Estimated by a model fitted to DFT

| Formula | Functional | Remark | Result |
|---|---|---|---|
| δ-NbN(100)/L12 ScRh3(100) interface | ML-estimated r²SCAN+rVV10 | - | work per unit area to separate the interface into two free surfaces 3.6 J/m² |
| La(111) on MoSi-ended Mo3Si(001) (A15 structure) | ML-estimated r²SCAN+rVV10 | this method has passed no lab check, and failed one on pairs that react | reversible work per unit area to separate the interface into two free surfaces 3 J/m² |
| cubic Nb3Ge(100)/tetragonal LaOF(001) interface | ML-estimated r²SCAN+rVV10 | this method failed a lab check: work of separation | work per unit area to separate the interface into two free surfaces 1.4 J/m² |
| Pm-3m HfRu(110) on Im-3m Ta(100) | ML-estimated r²SCAN+rVV10 | - | work per unit area to separate the interface into two free surfaces 4.2 J/m² |
| cubic MgAu(111)/fcc Ag(111) interface | ML-estimated r²SCAN+rVV10 | - | work per unit area to separate the interface into two free surfaces 2 J/m² |
| tetragonal TaO2(110)/tetragonal Bi2O2Te(112) interface | ML-estimated r²SCAN+rVV10 | this method failed a lab check: work of separation | work per unit area to separate the interface into two free surfaces 1.1 J/m² |
| hexagonal Zr5Si3(10-10)/hexagonal Zr(0001) interface | ML-estimated r²SCAN+rVV10 | - | work per unit area to separate the interface into two free surfaces 3.7 J/m² |
| tetragonal SnF4(001)/cubic Ba2MgWO6(100) interface | ML-estimated r²SCAN+rVV10 | - | work per unit area to separate the interface into two free surfaces 0.7 J/m² |
| Pm-3m FeNi3(110) on Cmcm HfSi2(021) | ML-estimated r²SCAN+rVV10 | - | work per unit area to separate the interface into two free surfaces 4.3 J/m² |
| Fm-3m Cu(100) on I41/amd BaCu2O2(001) | ML-estimated r²SCAN+rVV10 | this method failed a lab check: work of separation | work per unit area to separate the interface into two free surfaces 1.4 J/m² |
| rhombohedral CaSnF6(01-12)/rhombohedral CaPdF6(01-12) interface | ML-estimated r²SCAN+rVV10 | - | work per unit area to separate the interface into two free surfaces 0.9 J/m² |
| P-3m1 ZrTe2(0001) on Fm-3m Al(110) | ML-estimated r²SCAN+rVV10 | - | work per unit area to separate the interface into two free surfaces 0.6 J/m² |
| hexagonal MgB2(0001)/orthorhombic ZnSb(001) interface | ML-estimated r²SCAN+rVV10 | this method failed a lab check: work of separation | work per unit area to separate the interface into two free surfaces 1.9 J/m² |
| F-43m TiNiSn(110) on P3m1 CuScS2(11-20) | ML-estimated r²SCAN+rVV10 | - | work per unit area to separate the interface into two free surfaces 1.7 J/m² |
| monoclinic Ni3Sn4(20-1)/hexagonal PtSb(10-11) interface | ML-estimated r²SCAN+rVV10 | - | work per unit area to separate the interface into two free surfaces 2.3 J/m² |
| tetragonal Ta3B2(110)/orthorhombic CaBr2(110) interface | ML-estimated r²SCAN+rVV10 | this method failed a lab check: work of separation | work per unit area to separate the interface into two free surfaces 0.6 J/m² |
| Os(0001) on V2C(111) (ζ-Fe2N structure) | ML-estimated r²SCAN+rVV10 | this method has passed no lab check, and failed one on pairs that react | reversible work per unit area to separate the interface into two free surfaces 4.8 J/m² |
| Pm-3m Ni3Si(111) on R-3 ZnTiO3(0001) | ML-estimated r²SCAN+rVV10 | this method failed a lab check: work of separation | work per unit area to separate the interface into two free surfaces 1.2 J/m² |
| tetragonal NbPd3(101)/hexagonal SrPd5(10-10) interface | ML-estimated r²SCAN+rVV10 | - | work per unit area to separate the interface into two free surfaces 5 J/m² |
| Al3Sc(111) deposited on NiGe(111) | ML-estimated r²SCAN+rVV10 | this method has passed no lab check, and failed one on pairs that react | reversible work per unit area to separate the interface into two free surfaces 2.4 J/m² |
| Sb(0001) deposited on Nb2C(01−11) | ML-estimated r²SCAN+rVV10 | this method has passed no lab check, and failed one on pairs that react | reversible work per unit area to separate the interface into two free surfaces 1.5 J/m² |
| P-6m2 WC(10-10) on Im-3m Cr(100) | ML-estimated r²SCAN+rVV10 | - | work per unit area to separate the interface into two free surfaces 4.7 J/m² |
| Im-3m Nb(110) on Imm2 SrSi6N8(110) | ML-estimated r²SCAN+rVV10 | this method failed a lab check: work of separation | work per unit area to separate the interface into two free surfaces 3.7 J/m² |
| tetragonal Ta5Si3(211)/hexagonal Zr(10-11) interface | ML-estimated r²SCAN+rVV10 | - | work per unit area to separate the interface into two free surfaces 4 J/m² |